# Learned estimates of DFT results for materials that may not exist

tetragonal CsBH4 (P4_2/nmc, no. 137), hydrogen vacancy defect (Vac_H) / ML-r2SCAN with HSE06 band edges (remark: further charges may be stable) / (+/0) thermodynamic transition level above the valence band edge 3.47 eV
orthorhombic Cd4OS3 (Pmn2_1, no. 31), phosphorus incorporated on the sulfur sublattice (P_S) / ML-r2SCAN with HSE06 band edges (remark: further charges may be stable) / (+/0) thermodynamic transition level above the valence band edge 0.70 eV
Ca2ZrO4 (Pbam), Li on Ca's site / ML-hybrid DFT (HSE06) (remark: further charges may be stable) / (+/0) thermodynamic transition level above the valence band edge 0.47 eV
LaAsP4 (P21/m), Ho on La's site / ML-r2SCAN+rVV10 with HSE06 band edges (remark: further charges may be stable; 4f levels left out) / (+/0) thermodynamic transition level above the valence band edge 0.01 eV
orthorhombic CaBa3Si2 (Ibam, no. 72), holmium incorporated on the calcium sublattice (Ho_Ca) / ML-r2SCAN with HSE06 band edges (remark: further charges may be stable; 4f levels left out) / (+/0) thermodynamic transition level above the valence band edge 0.33 eV
MgBeSe2 (I-42d), Li on Mg's site / ML-DD-RSH-CAM (remark: further charges may be stable) / (+/0) thermodynamic transition level above the valence band edge 0.43 eV
tetragonal MgK2H4 (I4/mmm, no. 139), nickel incorporated on the magnesium sublattice (Ni_Mg) / ML-r2SCAN with HSE06 band edges (remark: further charges may be stable) / (+/0) thermodynamic transition level above the valence band edge 1.59 eV
triclinic TiCa4N4 (P-1, no. 2), oxygen incorporated on the nitrogen sublattice (O_N) / ML-hybrid DFT (HSE06) (remark: further charges may be stable) / (+/0) thermodynamic transition level above the valence band edge 2.34 eV
triclinic C17H16N2O (P1, no. 1), interstitial nitrogen (N_i) / ML-DD-RSH-CAM (remark: further charges may be stable) / (+/0) thermodynamic transition level above the valence band edge 1.63 eV
hexagonal Rb2S2 (P-62m, no. 189), fluorine incorporated on the sulfur sublattice (F_S) / ML-DD-RSH-CAM (remark: further charges may be stable) / (+/0) thermodynamic transition level above the valence band edge 1.60 eV
orthorhombic Te2SO7 (Pmn2_1, no. 31), fluorine incorporated on the tellurium sublattice (F_Te) / ML-DD-RSH-CAM (remark: further charges may be stable) / (+/0) thermodynamic transition level above the valence band edge 1.80 eV
monoclinic YScO4 (Cm, no. 8), chlorine incorporated on the oxygen sublattice (Cl_O) / ML-DD-RSH-CAM (remark: further charges may be stable) / (+/0) thermodynamic transition level above the valence band edge 3.20 eV
Ba3V2O8 (R-3m), Si on V's site / ML-hybrid DFT (HSE06) (remark: further charges may be stable) / (+/0) thermodynamic transition level above the valence band edge 0.66 eV
triclinic Ru2Si2O9 (P1, no. 1), lanthanum incorporated on the ruthenium sublattice (La_Ru) / ML-r2SCAN+rVV10 with HSE06 band edges (remark: further charges may be stable) / (+/0) thermodynamic transition level above the valence band edge 0.81 eV
tetragonal In2S3 (I4_1/amd, no. 141), lithium at an interstitial site (Li_i) / ML-hybrid DFT (HSE06) (remark: further charges may be stable) / (+/0) thermodynamic transition level above the valence band edge 1.85 eV
orthorhombic AlGaLaAs3 (Imm2, no. 44), silicon incorporated on the aluminum sublattice (Si_Al) / ML-r2SCAN+rVV10 with HSE06 band edges (remark: further charges may be stable) / (+/0) thermodynamic transition level above the valence band edge 0.65 eV